Estimates for ideal, clean interfaces

Q: What does surrogate r²SCAN+rVV10 give for La (001) on a NaCl (001) substrate (remark: this method failed a lab check: a work of adhesion's change between two substrates)?
A: The W<sub>sep</sub> is 0.3 J m-2.

Task: estimate the surrogate r²SCAN+rVV10 result for the trigonal TiTe<sub>2</sub> (0001)/orthorhombic MgTi<sub>2</sub>O<sub>5</sub> (001) interface (remark: this method failed a lab check: work of separation).
Answer: W<sub>sep</sub> 0.3 J m-2

Q: What does surrogate r²SCAN+rVV10 give for the body-centered cubic W (111)/cubic CaTe (100) interface (remark: this method failed a lab check: work of separation)?
A: The W<sub>sep</sub> is 1.3 J m-2.

Q: What does surrogate r²SCAN+rVV10 give for the TaN (10-10) (P-6m2)/cubic InP (111)A interface (remark: this method failed a lab check: work of separation)?
A: The W<sub>sep</sub> is 0.5 J m-2.

Task: estimate the surrogate r²SCAN+rVV10 result for the Th3P4-type Th<sub>3</sub>Sb<sub>4</sub> (110)/cubic ScPtSb (110) interface.
Answer: W<sub>sep</sub> 1.8 J m-2

Task: estimate the surrogate r²SCAN+rVV10 result for the cubic VH<sub>2</sub> (111)/rhombohedral InF<sub>3</sub> (01-12) interface (remark: this method failed a lab check: work of separation).
Answer: W<sub>sep</sub> 1.4 J m-2

Task: estimate the surrogate r²SCAN+rVV10 result for Cmce P(010) on P42/mnm SnO2(110).
Answer: W<sub>sep</sub> 0.4 J m-2

Q: What does surrogate r²SCAN+rVV10 give for the tetragonal Ta<sub>4</sub>N<sub>5</sub> (001)/cubic PbSe (100) interface (remark: this method failed a lab check: work of separation)?
A: The W<sub>sep</sub> is 1.1 J m-2.

Task: estimate the surrogate r²SCAN+rVV10 result for Ce (001) on a diamond-type C (001) substrate (remark: this method failed its lab check).
Answer: W<sub>sep</sub> 3.8 J m-2

Task: estimate the surrogate r²SCAN+rVV10 result for the MgCu2-type YPt<sub>2</sub> (110)/cubic Ag<sub>2</sub>O (110) interface (remark: this method failed a lab check: work of separation).
Answer: W<sub>sep</sub> 4 J m-2

Q: What does surrogate r²SCAN+rVV10 give for the B2 PrCd (111)/α-Ti<sub>3</sub>SiC<sub>2</sub> (0001) interface?
A: The W<sub>sep</sub> is 3.4 J m-2.

Q: What does surrogate r²SCAN+rVV10 give for the orthorhombic AuSn<sub>4</sub> (001)/cubic GaSb (110) interface (remark: this method failed a lab check: work of separation)?
A: The W<sub>sep</sub> is 0.7 J m-2.

Q: What does surrogate r²SCAN+rVV10 give for I4/mmm MoSi2(110) on P4/mmm MnIr(112)?
A: The W<sub>sep</sub> is 4 J m-2.

Task: estimate the surrogate r²SCAN+rVV10 result for Pm-3m KMgH3(110) on I4/mmm BaO2(001).
Answer: W<sub>sep</sub> 0.5 J m-2

Task: estimate the surrogate r²SCAN+rVV10 result for P-3m1 Ta2C(0001) on P-3m1 CaZn2As2(0001) (remark: this method failed a lab check: work of separation).
Answer: W<sub>sep</sub> 2.6 J m-2

Q: What does surrogate r²SCAN+rVV10 give for the body-centered cubic Mo (110)/orthorhombic Ag<sub>3</sub>Sn (021) interface?
A: The W<sub>sep</sub> is 3 J m-2.

Task: estimate the surrogate r²SCAN+rVV10 result for P63/mmc MnBi(10-10) on P-3m1 Ba3MgNb2O9(11-20) (remark: this method failed a lab check: work of separation).
Answer: W<sub>sep</sub> 0.7 J m-2

Q: What does surrogate r²SCAN+rVV10 give for Pm-3n Nb3Sn(100) on Fm-3m CdO(100) (remark: this method failed a lab check: work of separation)?
A: The W<sub>sep</sub> is 2.3 J m-2.

Task: estimate the surrogate r²SCAN+rVV10 result for the cubic HfC (100)/chalcopyrite MgGeP<sub>2</sub> (001) interface (remark: this method failed a lab check: work of separation).
Answer: W<sub>sep</sub> 1.7 J m-2

Q: What does surrogate r²SCAN+rVV10 give for the hexagonal BaAgP (0001)/trigonal La<sub>2</sub>O<sub>2</sub>Se (0001) interface?
A: The W<sub>sep</sub> is 0.3 J m-2.

Q: What does surrogate r²SCAN+rVV10 give for the tetragonal NaMgAs (001)/rhombohedral CaGa<sub>2</sub>As<sub>2</sub> (11-20) interface?
A: The W<sub>sep</sub> is 0.5 J m-2.

Task: estimate the surrogate r²SCAN+rVV10 result for the hexagonal MgB<sub>2</sub> (10-10)/rhombohedral Pt<sub>2</sub>Te<sub>3</sub> (0001) interface.
Answer: W<sub>sep</sub> 1.2 J m-2

Task: estimate the surrogate r²SCAN+rVV10 result for the hexagonal MoP (10-10)/chalcopyrite AgGaTe<sub>2</sub> (110) interface (remark: this method failed a lab check: work of separation).
Answer: W<sub>sep</sub> 0.8 J m-2

Q: What does surrogate r²SCAN+rVV10 give for the face-centered cubic Pd (111)/tetragonal Pt<sub>3</sub>Ge (211) interface?
A: The W<sub>sep</sub> is 3.4 J m-2.